Machine-learning estimates, not calculations

When the F–Na complex (Fᵢ–Na(Hf)) in baddeleyite-type HfO₂ is calculated with ML-estimated HSE06, the binding energy of the complex for Na(Hf)³⁻ + Fᵢ¹⁻ -> (Na(Hf)–Fᵢ)⁴⁻ (positive means attraction) is 0.03 eV.